{"formula": "Fr7CsRb14Br24", "sg": "No. 1", "xc": "ML-hybrid DFT (HSE06)", "estimated band gap E_g [eV]": 4.4}